Estimates, from a fitted model

For each compound: ML-estimated elastic stiffness constant C12 [GPa]; ML-estimated average atomic volume [Å³]; ML-estimated melting point [K]
CrCo5Se4: 54 15.40 1308
Zn0.96Ni0.04O2H2: 48.1 10.39 868
ZrSe: 87 19.92 2230
Ta4.8Co8.2: 183 13.05 1844
Mo5SiC2: 201 12.48 2395
Lu5Ga3 (I4/mcm): 41.0 24.0 1521
CsAg9S3I4: 28.0 26.5 963
RbBaF3 (Pm-3m): 21.8 22.0 1287